| Crystal | Space group | Theory | Result |
|---|---|---|---|
| Cs2 Ge1 Pd3 S7 U1 | #42 | ML-r2SCAN | maximum sphere-projected spin moment 1.9 Bohr magnetons |
| Co6 La3 Mg1 Pt4 Si7 Sr2 | #164 | ML-r2SCAN | mean atomic volume 18 Å^3/atom |
| Ca1 La2 O6 Pd1 | #14 | ML-r2SCAN + SOC | conduction-electron spin splitting 0 meV |
| Li2 Pt1 Sb1 | #216 | ML-r2SCAN | 700–1350 nm absorption cross section per volume of a sphere in water in the small-particle limit 6.5 μm²/μm³ |